Machine-learning estimates for real and hypothetical materials

When Bi₂ZrTe₅ [Cmcm] is calculated with ML-r²SCAN+rVV10, the atomisation energy per atom is 3.45 eV per atom.